compound & symmetry & theory & static dielectric constant \\
\hline
trigonal NiZnSrF6 & P-31c & ML-r²SCAN+U and HSE06 & 6.46 \\
orthorhombic MnCaSiS4 & I222 & ML-r2SCAN meta-GGA & 14.0 \\
Ga2Ti2O7 & P-1 & ML-r2SCAN meta-GGA & 25.4 \\
Hg5Bi10Te12Se8 & Pnna & ML-HSE06 hybrid DFT & 57.5 \\